Pd(001) on InTaO4(010) (wolframite structure) was studied in ML-r2SCAN+rVV10 with HSE06 band edges, where its electron Schottky barrier equals 2.33 eV.